Estimates, from a fitted model

Columns: ML-estimated band gap [electronvolts]; ML-estimated relative permittivity; ML-estimated bulk modulus [GPa]; ML-estimated atomic volume Ω [Å³]
Na₃Gd₂Y₃S₉ 3.22 14.3 50 23
PtI 1.10 9.6 34.9 27
Sr2Nd2Mn4O11 1.12 20.2 139 12.1
FeGa₄Se₁₀SiZn 2.05 10.4 46.7 24
Nd0.4Pr0.6HSO5 6.60 10.1 77 11.8
Mg₀.₀₈Zn₀.₉₂As₂ 1.13 14.2 56 23
Rb2HfCl6 5.25 7.3 14.6 29
Rb₂Nd₂Ti₂.₁Ge₀.₉O₁₀ 3.52 28.2 110 14.0
Nd₃TeO₆Cl₃ 3.64 14.2 92 16.7
Al₂V₄CdPb₄O₁₈ 2.85 21.4 62 14.3
Rb2VAgS3.8Se0.2 1.75 8.1 19.8 28
La₀.₅Pr₀.₅Y₃S₆ (P2₁/m) 2.33 17.7 75 24
KEuSiSe₃.₈₈Te₀.₁₂ 1.44 10.2 26.1 28
CsAs(SO₄)₂ 5.45 7.9 19.8 16.1
Al₀.₉₉Nb₀.₀₁P 2.41 9.9 89 20
MgP₂Sn 1.92 10.8 63 25
CsNa2TmB2O6 5.18 9.9 69 13.5
PbSe₀.₂₅S₀.₇₅ 0.34 224 53 27
Hg₀.₅Ca₀.₅TiO₃ 3.09 166 165 11.5
K₀.₄Na₁.₆BeSi₂O₆ 6.54 5.9 65 12.4
Mn₀.₅₁Bi₀.₄₉O₂ 1.16 26.9 116 11.8
V₀.₉₈Mn₀.₀₂S₄ (C2/c) 1.36 7.1 17.1 21
Co₂Sb₂O₇ 2.34 11.8 183 11.1
SrMnH₉ 2.68 9.0 32.3 9.0